A fitted model's guesses for known or invented materials (not calculations):

Compound; Theory; Remark; Modulus of elasticity [GPa]
amorphous Ge26Si11S34Se29; ML-r2SCAN+rVV10; a learned potential made the glass; 18.4
amorphous (SnO2)0.96(ZrO2)0.04; ML-r2SCAN+rVV10; a learned potential made the glass; 128
amorphous (Ta2O5)0.429(GeO2)0.286(SiO2)0.286; ML-r2SCAN+rVV10; a learned potential made the glass; 78
amorphous Ti77Hf13P10 (at.%); ML-DFT-r2SCAN; "a learned potential made the glass; the modulus is about 15% above a fully relaxed glass's"; 105
amorphous In25Se75 (at.%); ML-r2SCAN+rVV10; a learned potential made the glass; 23.8
amorphous Mg47Si21Ge17W15 oxide; ML-r2SCAN+rVV10; a learned potential made the glass; 82
amorphous Fe37Zr34Ta7B22 (at.%); ML-DFT-r2SCAN; "a learned potential made the glass; the modulus is about 15% above a fully relaxed glass's"; 124
amorphous Nb81Ge13Sb6 (at.%); ML-r2SCAN+rVV10; a learned potential made the glass; 127